ScRh₂Zn (space group No. 225) / ML-DFT (r2SCAN) / unscreened plasma energy of free electrons: 5.38 eV
Y₂RuNiAl₄ (space group No. 38) / ML-DFT (r2SCAN) / unscreened plasma energy of free electrons: 3.70 eV
InHfGe (space group No. 123) / ML-DFT (r2SCAN) / unscreened plasma energy of free electrons: 4.94 eV
Pd₈Ga₂Te (space group No. 74) / ML-DFT (r2SCAN) / unscreened plasma energy of free electrons: 3.89 eV
Nb₂GeC (niobium germanium carbide) (space group No. 194) / ML-DFT (r2SCAN) / unscreened plasma energy of free electrons: 4.64 eV
NdIr₆Ge₄ (space group No. 187) / ML-DFT (r2SCAN) / unscreened plasma energy of free electrons: 2.77 eV
Sc2Pd2Ti3Ge (space group Cm) / ML-DFT (r2SCAN) / unscreened plasma energy of free electrons: 2.02 eV
Dy₆PtGa (space group No. 127) / ML-DFT (r2SCAN) / unscreened plasma energy of free electrons: 2.21 eV